# Predictions of a model fitted to DFT (not calculations)

When O on Br's site in ErBi2O4Br in P4/mmm is calculated with ML-HSE06 (remark: further charges may be stable; 4f levels left out), the (0/-1) CTL above the VBM is 0.96 eV.
When O_N in Al7 N8 Y1 in Cm is calculated with ML-HSE06 (remark: further charges may be stable), the (0/-1) CTL above the VBM is 4.43 eV.